Task: estimate the ML-r2SCAN with HSE06 band edges result for a film of Nb3Ge on GaN (10-10) (remark: this method failed a lab check).
Answer: Schottky barrier to the conduction band 0.9 eV

Q: What does ML-r2SCAN with HSE06 band edges give for a film of Sc3CoC4 on AlGaAs2 (110) (remark: this method failed a lab check)?
A: The Schottky barrier to the conduction band is 0.7 eV.

Task: estimate the ML-r2SCAN with HSE06 band edges result for CrSi on 4H-SiC(0001) (remark: this method failed a lab check).
Answer: Schottky barrier to the conduction band 1.3 eV

Q: What does ML-r2SCAN with HSE06 band edges give for PdAs2 on ZnO(000-1) (remark: this method failed a lab check)?
A: The Schottky barrier to the conduction band is 1.0 eV.

Q: What does ML-r2SCAN with HSE06 band edges give for a film of La2Sb on GaN (000-1) (remark: this method failed a lab check)?
A: The Schottky barrier to the conduction band is 1.0 eV.

Task: estimate the ML-r2SCAN with HSE06 band edges result for a film of NiAs2 on AlN (10-10) (remark: this method failed a lab check).
Answer: Schottky barrier to the conduction band 2.7 eV

Task: estimate the ML-r2SCAN with HSE06 band edges result for a film of NbIr on AlN (000-1) (remark: this method failed a lab check).
Answer: Schottky barrier to the conduction band 2.2 eV

Q: What does ML-r2SCAN with HSE06 band edges give for a film of Yb3Si5 on F-terminated diamond (111) (remark: this method failed a lab check)?
A: The Schottky barrier to the conduction band is 0.6 eV.